Q: What does ML-r²SCAN+rVV10 give for Sr3Zn2As4 (space group C2/m)?
A: The incompressibility is 53 GPa.

Q: What does ML-GGA-PBEsol give for VB (space group Cmcm)?
A: The incompressibility is 295 GPa.